Surrogate-model predictions

formula	functional	remark	work of separation [J/m^2]
I4/mcm Nb₅Ge₃(101) with a Pnnm Pd₂B(101) overlayer	ML-estimated r2SCAN+rVV10	-	3.79
P-3m1 Ta2C(01-11) on P63/mmc Ru(0001)	ML-estimated r2SCAN+rVV10	-	4.75
P-3m1 ZrTe2(0001) on R-3c LaAlO3(0001)	ML-estimated r2SCAN+rVV10	this method failed a lab check: work of separation	0.3
Pmmn RuB2(110) on P63/mmc Zr3Al3C5(0001)	ML-estimated r2SCAN+rVV10	-	2.84
Pnma IrSi(011) on Pm-3m YbHg(110)	ML-estimated r2SCAN+rVV10	-	2.58
Pm3̄m PrMg(111) with a Cmcm ZrSi(001) overlayer	ML-estimated r2SCAN+rVV10	-	2.02
P42/mnm CrO2(110) on Cmcm SrSn(010)	ML-estimated r2SCAN+rVV10	-	2.22
P6₃/mmc Hf(0001) with a P6̄2m Pd₂Ge(112̄1) overlayer	ML-estimated r2SCAN+rVV10	-	3.92
P63/mmc Zn(0001) on P-3m1 SrMg2As2(0001)	ML-estimated r2SCAN+rVV10	this method failed a lab check: work of separation	1.12
Cmcm ZrSi2(001) on Im-3m Na(100)	ML-estimated r2SCAN+rVV10	-	0.99
I4/m Ti₅Te₄(100) with a Pm3̄m YPd₃(100) overlayer	ML-estimated r2SCAN+rVV10	-	1.63
Fm3̄m LaBi(100) with a Pm3̄m PrCd(111) overlayer	ML-estimated r2SCAN+rVV10	-	1.28